Machine-learning estimates for materials that may not exist (not simulated directly)

We ran ML-HSE06 hybrid DFT on a-Al0.46Si0.42Y0.12O0.855N0.57 (remark: a learned potential made the glass) and found that its estimated band gap Eg including band-tail states is 4.26 eV.
When monoclinic Cd3Na2Cl8 (space group C2/m) is calculated with ML-r2SCAN+rVV10, the mh* is 3.9 m_0.